Crystal	Space group	Case	Functional	Result
(101)-oriented SrMgGe surface	Pnma	from the bulk band edges	ML-HSE	E_vac − E_VBM 2.52 eV
YCoCuSn2	I-4m2	-	ML-r²SCAN	bulk elastic modulus 89 GPa